Surrogate-model predictions

Within ML-predicted r²SCAN+rVV10, Cmcm InBr(010) on P4/mmm K2PdCl4(001) is found to have a work of separation of 0.29 J/m².